Machine-learning estimates for real and hypothetical materials.

tetragonal Pb4ZrTi3O12 (I4mm, tetragonal), substitutional N on the O site, optimal growth conditions for forming the defect by ML-r2SCAN with HSE06 band edges (remark: further charges may be stable) => formation energy with Fermi level at valence band top (charge 0) 3.47 eV
monoclinic AgAu2GaSn (P2_1/m, monoclinic) by ML-DFT (r2SCAN) => reflectance (550 nm) 73.7 %
In2PrTa3O12 (R-3m) by ML-DFT (r2SCAN) => vibrational free energy (600 K) -60 meV/atom
tetragonal MgBeSn2P4 (I-4, tetragonal) by ML-DFT (r2SCAN) => r2SCAN gap without the coupling 1.48 eV